Estimates for ideal, clean interfaces

## cubic SrF2(111) covered by cubic ThTe(111)
estimated r²SCAN+rVV10 results
remark: this method failed a lab check: work of separation
W_sep: 0.7 J/m^2

## rhombohedral MoS2(0001) covered by tetragonal Ni2B(110)
estimated r²SCAN+rVV10 results
remark: this method failed a lab check: work of separation
W_sep: 1.7 J/m^2

## orthorhombic BaBr2(001) covered by tetragonal TiSb2(110)
estimated r²SCAN+rVV10 results
remark: this method failed a lab check: work of separation
W_sep: 0.5 J/m^2

## Fm-3m Co(110) on I4/mmm In(001)
estimated r²SCAN+rVV10 results
W_sep: 2.6 J/m^2